A fitted model's guesses

Task: estimate the ML-r²SCAN, quasi-harmonic to first order result for ScV2Ga [C2/m].
Answer: mean linear thermal expansion at 300 K by r2SCAN 11.0 10⁻⁶/K

Task: estimate the ML-r2SCAN result for Cs$_{3}$(Al$_{12}$H$_{12}$)Br [Amm2, No. 38].
Answer: electronic permittivity 5.09

Q: What does ML-r²SCAN with HSE06 band edges give for a N vacancy in Y$_{4}$Lu$_{4}$H$_{7}$N$_{7}$ [P2$_{1}$/c, No. 14] (in the growth regime where the defect forms most readily) (remark: further charges may be stable)?
A: The formation energy with Fermi level in mid gap is 0.33 eV.

Task: estimate the ML-r²SCAN+rVV10 result for the NiTe$_{2}$–GaSe monolayer interface.
Answer: unrelaxed work of separation 0.26 J/m²

Q: What does ML-HSE06 give for lithium selenide [P4/nmm, No. 129]?
A: The estimated band gap is 3.67 eV.

Q: What does ML-r2SCAN give for Cs$_{2}$NiGeS$_{4}$ [C2, No. 5]?
A: The shear modulus is 6.9 GPa.

Task: estimate the ML-r²SCAN+rVV10 result for Pb(111) on WO3(−101) (monoclinic tungsten trioxide structure) (remark: this method failed a lab check).
Answer: work of separation 0.51 J/m²

Task: estimate the ML-r2SCAN result for MgRhIrIn [F$\bar{4}$3m, No. 216].
Answer: shear modulus 86 GPa

Q: What does ML-r2SCAN give for NaSbF6 [R-3]?
A: The electron effective mass is 0.87 electron masses.

Q: What does ML-r²SCAN+rVV10 give for amorphous (WO$_{3}$)$_{0.6}$(HfO$_{2}$)$_{0.4}$ (remark: a learned potential made the glass)?
A: The formation energy is -2.73 eV/atom.

Task: estimate the ML-r²SCAN with HSE06 band edges result for Se vacancy in LaSeCl [P63/mmc] (in the growth that favours it most) (remark: further charges may be stable).
Answer: formation energy with Fermi level in mid gap -0.17 eV

Q: What does ML-GW (G0W0 from HSE06) give for Mg4SnAs2Se3 [I-4m2]?
A: The estimated band gap is 2.13 eV.

Q: What does ML-r2SCAN give for Sr3SmEr2Ga9O21 [Amm2]?
A: The electronic permittivity is 3.58.

Q: What does ML-r²SCAN+rVV10 give for the B-terminated W$_{2}$B(001) (CuAl2 type)/Ru(0001) interface (remark: this method failed a lab check)?
A: The work of separation is 5.20 J/m².

Task: estimate the ML-r²SCAN+U and HSE06 result for MgMn$_{2}$F$_{6}$ [R3, No. 146].
Answer: static dielectric constant 6.16

Q: What does ML-r2SCAN give for the Sb–Li exchange defect in lithium thioantimonate [I$\bar{4}$2m, No. 121] (charge: 0)?
A: The energy to exchange two nearby atoms is 2.92 eV.

Task: estimate the ML-r2SCAN result for Ra3CdO4 [R-3c].
Answer: electronic permittivity 4.32

Task: estimate the ML-r²SCAN+rVV10 result for tetragonal TaP(001) on top of rhombohedral Ge$_{4}$As$_{2}$Te$_{7}$(0001) (remark: this method failed a lab check).
Answer: work of separation 2.52 J/m²

Task: estimate the ML-HSE06 result for In5As3P2 [Cmc21].
Answer: formation energy -0.33 eV per atom

Q: What does ML-r2SCAN give for CdTiO3 [R-3]?
A: The formation energy is -2.54 eV per atom.

Q: What does ML-r²SCAN with HSE06 band edges give for the YNi$_{3}$–6H-SiC(000$\bar{1}$) interface (remark: this method failed a lab check)?
A: The electron barrier is 1.15 eV.

Q: What does ML-r²SCAN+rVV10 give for Ge$_{2}$NCl$_{5}$ [P2$_{1}$/c, No. 14]?
A: The electron effective mass is 0.71 electron masses.

Q: What does ML-r²SCAN+U give for Bi$_{2}$NiPtO$_{6}$ [R3, No. 146] (temperature: 300 K)?
A: The isotopically pure lattice thermal conductivity is 4.6 W/(m K).

Q: What does ML-HSE06 give for amorphous Si$_{0.73}$Sr$_{0.19}$Ta$_{0.08}$O$_{1.19}$N$_{0.44}$ (remark: a learned potential made the glass)?
A: The estimated gap with tail states is 3.98 eV.

Q: What does ML-HSE06 + spin-orbit coupling give for the junction between ZnTe and CdS$_{1-x}$Te$_{x}$ (x = 0.3125) on GaSb(001) (remark: this method failed a lab check)?
A: The electron barrier from the first layer into the second is -1.19 eV.

Task: estimate the ML-r²SCAN+rVV10 result for a neutral Ca vacancy in Ca$_{2}$NiIr [P3m1, No. 156] (μ_Ca at the Ca-rich limit).
Answer: formation energy 2.45 eV

Q: What does ML-r2SCAN give for Sn2AuSi2 [P-31m]?
A: The bulk modulus is 72 GPa.

Task: estimate the ML-r2SCAN result for MgFe2Ru3Au5 [Fmmm].
Answer: plasma frequency 3.81 eV

Q: What does ML-HSE06 give for germanium selenide(100) surface [Pnma, No. 62] (from the bulk band edges)?
A: The ionization energy is 5.01 eV.

Q: What does ML-r2SCAN give for amorphous (Ga$_{2}$O$_{3}$)$_{0.379}$(SiO$_{2}$)$_{0.469}$(WO$_{3}$)$_{0.152}$ (remark: a learned potential made the glass)?
A: The static dielectric constant is 7.30.

Task: estimate the ML-r²SCAN+rVV10 result for orthorhombic SnWO$_{4}$(100) on top of cubic CsPbCl$_{3}$(110) (remark: this method failed a lab check).
Answer: work of separation 0.39 J/m²

Q: What does ML-RPBE give for SrNiSn$_{4}$(101) surface [Cmcm, No. 63]?
A: The adsorption energy of O by RPBE is 0.02 eV.